Estimated by a model fitted to DFT

cubic K2Se(111)/monoclinic ZnSiO3(100) interface by ML-estimated r²SCAN+rVV10 => work of separation 1.2 J/m²
delafossite PtCoO2(0001)/cubic GaSb(111)B interface by ML-estimated r²SCAN+rVV10 (remark: this method failed a lab check: work of separation) => work of separation 4.2 J/m²
Pt3Sn(111) on NaCl(001) (rock salt structure) by ML-estimated r²SCAN+rVV10 (remark: this method failed a lab check: a work of adhesion's change between two substrates) => work of separation 0.4 J/m²
cubic SrHg(100)/NaCl-type NaI(100) interface by ML-estimated r²SCAN+rVV10 (remark: this method failed a lab check: work of separation) => work of separation 0.4 J/m²
Os(0001) on top of ZrC(001) by ML-estimated r²SCAN+rVV10 (remark: this method has passed no lab check, and failed one on pairs that react) => work of separation 3.4 J/m²
hcp Er(0001)/tetragonal YPO4(100) interface by ML-estimated r²SCAN+rVV10 (remark: this method failed a lab check: work of separation) => work of separation 1.6 J/m²
trigonal BaMg2Bi2(0001)/rhombohedral CaCO3(10-14) interface by ML-estimated r²SCAN+rVV10 => work of separation 1 J/m²
tetragonal NbPd3(101)/cubic Mg2Si(111) interface by ML-estimated r²SCAN+rVV10 (remark: this method failed a lab check: work of separation) => work of separation 2.7 J/m²
P6/mmm NdGa2(10-12) on F-43m GaP(110) by ML-estimated r²SCAN+rVV10 (remark: this method failed a lab check: work of separation) => work of separation 1.6 J/m²
cubic YP(100)/tetragonal Cu2CdSnS4(001) interface by ML-estimated r²SCAN+rVV10 (remark: this method failed a lab check: work of separation) => work of separation 1.1 J/m²
R-3m RbLuSe2(0001) on R-3m NaN3(01-12) by ML-estimated r²SCAN+rVV10 => work of separation 0.2 J/m²
bcc Cs(110)/cubic ZrRu(110) interface by ML-estimated r²SCAN+rVV10 => work of separation 0.9 J/m²
inverse perovskite K3AuO(100)/pyroxene-type BiGaO3(001) interface by ML-estimated r²SCAN+rVV10 => work of separation 0.8 J/m²
I4/mmm Gd2BiO2(103) on I41/amd Sn(110) by ML-estimated r²SCAN+rVV10 => work of separation 0.8 J/m²
rhombohedral Ba2NF(10-14)/cotunnite-type BaH2(100) interface by ML-estimated r²SCAN+rVV10 => work of separation 0.7 J/m²
cubic K2SiF6(110)/orthorhombic SrHfO3(101) interface by ML-estimated r²SCAN+rVV10 => work of separation 0.6 J/m²
TaN(11-20) [P-6m2]/cubic Ni3Ge(111) interface by ML-estimated r²SCAN+rVV10 => work of separation 3.8 J/m²
Cmcm Hf3AlN(010) on Pna21 ZnCl2(010) by ML-estimated r²SCAN+rVV10 (remark: this method failed a lab check: work of separation) => work of separation 2.1 J/m²
cubic RhSi(111)/orthorhombic Cu2SnTe3(101) interface by ML-estimated r²SCAN+rVV10 => work of separation 1.9 J/m²
P63/mmc MnSb(10-11) on Fm-3m PtSn2(111) by ML-estimated r²SCAN+rVV10 => work of separation 1.4 J/m²
Im-3m Fe(100) on I4/mmm Mn2Au(110) by ML-estimated r²SCAN+rVV10 => work of separation 3.2 J/m²
cubic TiN(100)/B1 LiH(100) interface by ML-estimated r²SCAN+rVV10 (remark: this method failed a lab check: work of separation) => work of separation 0.5 J/m²
tetragonal Pt2Si(112)/cubic SrF2(110) interface by ML-estimated r²SCAN+rVV10 (remark: this method failed a lab check: work of separation) => work of separation 0.7 J/m²
tetragonal Hf2Si(211)/hexagonal Hf(10-10) interface by ML-estimated r²SCAN+rVV10 => work of separation 3.7 J/m²
Cu3Au-type HfIr3(111)/orthorhombic perovskite YScO3(110) interface by ML-estimated r²SCAN+rVV10 (remark: this method failed a lab check: work of separation) => work of separation 2.1 J/m²
body-centered cubic Nb(110)/hexagonal ZrB2(11-20) interface by ML-estimated r²SCAN+rVV10 => work of separation 4.6 J/m²
cubic LuMg(100)/PuBr3-type DyCl3(001) interface by ML-estimated r²SCAN+rVV10 (remark: this method failed a lab check: work of separation) => work of separation 1.5 J/m²
cubic HfRu(100)/hexagonal Nb4AlC3(0001) interface by ML-estimated r²SCAN+rVV10 => work of separation 5.1 J/m²
cubic PtAl(111)/hexagonal PdTe(0001) interface by ML-estimated r²SCAN+rVV10 => work of separation 3.1 J/m²
Pd(111) on SrHfO3(001) (orthorhombic perovskite structure) by ML-estimated r²SCAN+rVV10 (remark: this method failed a lab check: a work of adhesion's change between two substrates) => work of separation 1.4 J/m²
R-3 ZnTiO3(10-14) on I-42d SiO2(100) by ML-estimated r²SCAN+rVV10 => work of separation 2.8 J/m²
rutile-type IrO2(100)/orthorhombic Pd3S(001) interface by ML-estimated r²SCAN+rVV10 => work of separation 2.2 J/m²